# Predictions of a model fitted to DFT for real and hypothetical materials

Crystal; Symmetry; Functional; Result
FeMg4 intermetallic; P4/mmm; ML-r²SCAN; intraband plasma frequency 4.83 eV
TiZn3In intermetallic; Cmcm; ML-r²SCAN; intraband plasma frequency 3.58 eV
Mg6Zr3Nb15Sn10 intermetallic; Amm2; ML-r²SCAN; intraband plasma frequency 1.98 eV
Au6Cd2Hf9In2Zr3; R3; ML-r²SCAN; intraband plasma frequency 2.04 eV
Ba3LaNi2Rh8W2; P4/mmm; ML-r²SCAN; intraband plasma frequency 2.84 eV
Nb5ReNi2B6 (niobium rhenium nickel boride); Amm2; ML-r²SCAN; intraband plasma frequency 2.94 eV
Sc2ZrGa2; P4/mbm; ML-r²SCAN; intraband plasma frequency 2.82 eV
Y2CoAl3 intermetallic; P6_3/mmc; ML-r²SCAN; intraband plasma frequency 2.12 eV
ScMgIr2Pd4 intermetallic; Amm2; ML-r²SCAN; intraband plasma frequency 3.77 eV
Mg5Al2Ga4Ag2; P3m1; ML-r2SCAN, from the Fermi surface; directionally averaged Drude plasma energy 5.22 eV
Mg3NiGa intermetallic; Pmma; ML-r²SCAN; intraband plasma frequency 5.34 eV
ZnSn2 intermetallic; Cmmm; ML-r²SCAN; intraband plasma frequency 9.09 eV